Values estimated by a neural network for materials that may not exist (not simulated directly)

| Crystal | Space group | Method | Result |
|---|---|---|---|
| AmAlO₃ (americium aluminum oxide) | R3̄c | ML-r2SCAN, quasi-harmonic to first order | αV/3 at room temperature (r2SCAN) 8.3 ppm/K |
| Sc₁₂Cu₁₁Ge₁₁Pd₁₈Rh₁₈ | Immm | ML-r2SCAN, quasi-harmonic to first order | αV/3 at room temperature (r2SCAN) 11.2 ppm/K |
| Sr2InSbO6 | C2/m | ML-r2SCAN, quasi-harmonic to first order | αV/3 at room temperature (r2SCAN) 8.3 ppm/K |
| La₂Al₅Si₈Au₅ | I4/mmm | ML-r2SCAN, quasi-harmonic to first order | αV/3 at room temperature (r2SCAN) 11.1 ppm/K |
| Zr₂Fe₃Ni₄B₆ (zirconium iron nickel boride) | Pmma | ML-r2SCAN, quasi-harmonic to first order | αV/3 at room temperature (r2SCAN) 7.8 ppm/K |
| Mg₁₄Zn₂Te₁₆Se | C2 | ML-r2SCAN+rVV10 | average linear thermal expansion coefficient at room temperature 5.2 ppm/K |
| Ag-Au-Sn compound AgAu₆Sn | Amm2 | ML-DFT (r2SCAN) | average linear thermal expansion coefficient at room temperature 20.5 ppm/K |
| Hf-Mn-Rh-Pt compound HfMnRhPt | I4̄m2 | ML-DFT (r2SCAN) | average linear thermal expansion coefficient at room temperature 9.2 ppm/K |
| Pt₃₁GeS₃₂ | Cm | ML-r2SCAN+rVV10, quasi-harmonic to first order | αV/3 at room temperature (r2SCAN) 4.3 ppm/K |
| Ti-Al compound TiAl₃ | I4/mmm | ML-DFT (r2SCAN) | average linear thermal expansion coefficient at room temperature 10.0 ppm/K |
| BiMnTeO₆ | P2₁/c | ML-r2SCAN, quasi-harmonic to first order | αV/3 at room temperature (r2SCAN) 6.8 ppm/K |
| Fe-Ga-In compound Fe₃GaIn₂ | P1̄ | ML-r2SCAN, quasi-harmonic to first order | αV/3 at room temperature (r2SCAN) 15.3 ppm/K |
| W-Ti compound W₂Ti | Pbcn | ML-DFT (r2SCAN) | average linear thermal expansion coefficient at room temperature 5.4 ppm/K |
| Fe-Co-Ni-Pt compound Fe₄Co₂NiPt | Pmn2₁ | ML-r2SCAN, quasi-harmonic to first order | αV/3 at room temperature (r2SCAN) 10.9 ppm/K |
| Zr₅Ni₂Ge₄B₂ | P6̄2c | ML-r2SCAN, quasi-harmonic to first order | αV/3 at room temperature (r2SCAN) 8.7 ppm/K |
| LiV6 | P6/mmm | ML-r2SCAN+rVV10, quasi-harmonic to first order | αV/3 at room temperature (r2SCAN) 9.2 ppm/K |
| Er₂SiO₄S | Pbcm | ML-r2SCAN, quasi-harmonic to first order | αV/3 at room temperature (r2SCAN) 8.5 ppm/K |
| Hf₉Zn₃Cu₂₇Ni₈Te₉ | R3̄m | ML-DFT (r2SCAN) | average linear thermal expansion coefficient at room temperature 13.8 ppm/K |
| Zr₃NbN₃ (zirconium niobium nitride) | Cmcm | ML-r2SCAN, quasi-harmonic to first order | αV/3 at room temperature (r2SCAN) 6.2 ppm/K |
| Mg₂Ge (magnesium germanide) | Fm3̄m | ML-DFT (r2SCAN) | average linear thermal expansion coefficient at room temperature 14.8 ppm/K |
| Fe-Co-Ga compound Fe₄CoGa₂ | R3̄m | ML-r2SCAN, quasi-harmonic to first order | αV/3 at room temperature (r2SCAN) 14.9 ppm/K |
| TiNbGe6N8 | P4/mbm | ML-r2SCAN, quasi-harmonic to first order | αV/3 at room temperature (r2SCAN) 7.3 ppm/K |
| SbKO₃ | I4/mcm | ML-r2SCAN, quasi-harmonic to first order | αV/3 at room temperature (r2SCAN) 13.4 ppm/K |
| LaPt4Cu | P-6m2 | ML-r2SCAN, quasi-harmonic to first order | αV/3 at room temperature (r2SCAN) 9.7 ppm/K |